Machine-learning estimates, not calculations

Calculations on As on Hf's site next to Ti on Si's site in HfSiO4 (I41/amd) with surrogate DFT-HSE06 (remark: shallow levels aren't counted) yield a transition level (4−/5−) below Ec of 0.06 eV.

Calculations on Mg on C's site next to interstitial F in 4H-SiC (P63mc) with ML-estimated DFT-HSE06 (remark: shallow levels aren't counted) yield a double acceptor level (−/2−) below Ec of 0.83 eV.